Q: What does ML-r2SCAN give for Bi4Ga7Pd4Sr4Zn in Pbam, #55?
A: The plasma energy is 2.95 eV.

Task: estimate the ML-r2SCAN result for DyMnY4 intermetallic in P63mc, #186 (remark: 4f levels left out).
Answer: predicted energy gap 0.00 eV

Task: estimate the ML-r2SCAN result for a crystalline AgTa/amorphous ZrO2 gate stack (remark: a learned potential made the glass; this method failed a lab check).
Answer: effective work function 3.70 eV

Task: estimate the ML model of the study of a defect (r2SCAN, against HSE06's band edges) result for an oxygen self-interstitial in calcium titanium tin oxide (Ca4Ti15SnO36) in Pc, #7 (remark: further charges may be stable).
Answer: mid-gap defect formation energy in the most favourable chemical-potential limit 2.14 eV

Q: What does ML-HSE06 give for an oxygen atom occupying an arsenic lattice site in aluminum arsenide (AlAs) in F-43m, #216 (remark: further charges may be stable)?
A: The acceptor ionization energy (0/−) is 1.49 eV.

Q: What does ML-r2SCAN+rVV10 give for AlIn3LiP3STe in Imm2, #44 (temperature: 300)?
A: The Tr(κ_L)/3 of the isotopically pure material at room temperature (BTE, r2SCAN functional) is 11.1 W/m·K.

Q: What does ML-r2SCAN give for yttrium palladium germanide (YPd6Ge) in P4/mmm, #123?
A: The predicted energy gap is 0.00 eV.

Task: estimate the ML-HSE06 result for lithium silver gallium oxide (LiAgGa2O4) in Pc, #7.
Answer: predicted energy gap 2.56 eV

Task: estimate the ML-r2SCAN+rVV10 result for NaCaO(OH) in P212121.
Answer: formation energy -2.12 eV/atom

Q: What does ML-r2SCAN+rVV10 give for Nd(ClO3)3·6H2O in P-1, #2?
A: The m_e* is 3.9 m0.

Task: estimate the ML-r2SCAN result for the (112) surface of calcium tungsten oxide (CaWO4) in I41/a, #88 (from the bulk band edges).
Answer: ionization energy 7.99 eV

Task: estimate the ML-r2SCAN+rVV10 result for Imm2 Cu2SnTe3(010) on C2/m TaN2(20-1), fit 4 (remark: this method failed a lab check).
Answer: W_sep 0.54 J m⁻²

Task: estimate the ML-r2SCAN result for GeNaO6Re in P21, #4.
Answer: formation energy -1.84 eV/atom

Task: estimate the ML-r2SCAN with HSE06 band edges result for an aluminum atom occupying a silicon lattice site in CSi in P63mc, #186 (remark: further charges may be stable).
Answer: acceptor ionization energy (0/−) 0.34 eV

Task: estimate the ML-r2SCAN+rVV10 result for amorphous As23Ge30Se30Te17 (remark: a learned potential made the glass).
Answer: Young's modulus E 23.9 GPa

Task: estimate the ML-r2SCAN with HSE06 band edges result for Pt3Sn on 4H-SiC(000-1) (remark: this method failed a lab check).
Answer: electron Schottky barrier 0.96 eV

Q: What does an ML model of the study of adsorption in HSE06 (starting from r2SCAN's structures) give for the (010) surface of palladium telluride (Pd13Te2) in P-1, #2?
A: The HSE06-calculated sulfur adsorption energy ΔE_S is -1.46 eV.

Task: estimate the ML-r2SCAN+rVV10 with HSE06 band edges result for tetragonal TiAl3(001)/tetragonal AlInAs2(100) [zincblende (110)] (remark: this method failed a lab check).
Answer: electron Schottky barrier 0.50 eV

Task: estimate the ML-r2SCAN+rVV10 with HSE06 band edges result for the cubic CsH(100)/cubic BN(110) heterojunction.
Answer: valence band offset E_v(film) − E_v(substrate) 3.54 eV

Task: estimate the ML-r2SCAN+rVV10 result for YBr3·6H2O in P2/c.
Answer: hole effective mass 4.9 m0

Task: estimate the ML-r2SCAN+rVV10 result for SrLaYB18 in C2221.
Answer: elastic shear modulus 137 GPa

Task: estimate the ML-r2SCAN with HSE06's shift result for amorphous In32As24Te44 (remark: a learned potential made the glass; this method failed a lab check).
Answer: predicted Tauc gap energy E_T 0.69 eV

Task: estimate the ML-r2SCAN result for the (114) surface of SrPd2ZnGa intermetallic in I-4m2, #119.
Answer: work function φ 3.50 eV

Task: estimate the ML-HSE06 result for a magnesium self-interstitial in magnesium zinc oxide (Mg2ZnO3) in Ima2, #46 (remark: further charges may be stable).
Answer: E(+/0) - E_VBM 3.94 eV